La3CoAg8 (R-3m, no. 166) / ML-DFT (r2SCAN) / universal anisotropic index: 0.57
Ba8Y3Pb4O18 (Pm-3m, no. 221) / ML-DFT (r2SCAN) / DOS at the Fermi level (SOC included): 0.174 per eV per atom